Surrogate-model predictions

[surrogate DFT-r2SCAN] anatase TiO₂ (I4₁/amd), calcium–vacancy pair moving on the titanium sublattice, 6- charge state: migration barrier = 2.16 eV
[ML-DFT-HSE06] zincblende ZnTe (F-43m), beryllium–vacancy pair moving on the zinc sublattice, 2- charge state: migration barrier = 1.48 eV
[surrogate DFT-r2SCAN] monoclinic HfO₂ (P2₁/c), migration of the nitrogen interstitial, 3- charge state: migration barrier = 2.29 eV
[surrogate DFT-HSE06] θ-Al₂O₃ (C2/m), migration of the tantalum interstitial, neutral charge state: migration barrier = 0.85 eV
[ML-DFT-r2SCAN] LaAlO3 (R-3c), Au migration by the interstitial mechanism, rhombohedral, charge -1: migration barrier = 1.32 eV
[ML-estimated DFT-r2SCAN] garnet Y₃Al₅O₁₂ (Ia-3d), arsenic–vacancy pair moving on the oxygen sublattice, 3+ charge state: migration barrier = 1.96 eV
[ML-predicted DFT-r2SCAN] zircon-type HfSiO₄ (I4₁/amd), phosphorus–vacancy pair moving on the oxygen sublattice, 1+ charge state: migration barrier = 2.54 eV
[ML-predicted DFT-r2SCAN] ordered ferroelectric HfZrO₄ (Pc), migration of the arsenic interstitial, 1+ charge state: migration barrier = 1.27 eV
[ML-DFT-r2SCAN] wurtzite ZnO (P6₃mc), migration of the lutetium interstitial, 3+ charge state: migration barrier = 1.1 eV
[estimated DFT-r2SCAN] ZrO2 (P42/nmc), B migration by the interstitial mechanism, tetragonal, charge -1: migration barrier = 1.58 eV
[ML-estimated DFT-r2SCAN] zincblende AlAs (F-43m), migration of the silicon interstitial, 2+ charge state: migration barrier = 1.07 eV
[ML-estimated DFT-r2SCAN] diamond-cubic Ge (Fd-3m), chlorine–vacancy pair moving on the germanium sublattice, 1- charge state: migration barrier = 1.65 eV